Ti5MnRu4 (P4/mmm); ML-r2SCAN; ε2^inter(2 eV): 35.2